Surrogate-model predictions

a film of Cr5B3 (101) [I4/mcm] on ScGe (001) [Cmcm] was studied in surrogate r²SCAN+rVV10, where its interface separation energy equals 3.7 J m⁻².
Within surrogate r²SCAN+rVV10, Fm-3m Cu(111) on Fm-3m Th(110) is found to have an interface separation energy of 2.7 J m⁻².
Within surrogate r²SCAN+rVV10, a film of Fe3C (110) [Pnma] on Ta2AlC (0001) [P63/mmc] is found to have an interface separation energy of 4.8 J m⁻².
a film of TiRu (110) [Pm-3m] on Nb4O5 (101) [P42/nmc] was studied in surrogate r²SCAN+rVV10, where its interface separation energy equals 3 J m⁻².